Compound  Space group  System  Method  Remark  Result
orthorhombic Al6Mn  -  (111) surface  ML-DFT-r2SCAN  -  r²SCAN adsorption energy of OOH 2.17 eV
Ba3Te2O9  P63/mmc  N on Te's site  ML-DD-RSH-CAM  further charges may be stable  (0/−) acceptor level above the valence band 3.15 eV
TiNi3/c-BN(110)  -  -  ML-r2SCAN with HSE06 band edges  this method failed a lab check  Ec − EF at the interface 3.13 eV
monolayer h-BN on a TiN(100) electrode  -  -  ML-r2SCAN+rVV10 with HSE06 band edges  this method failed a lab check  Ec − EF at the interface 1.30 eV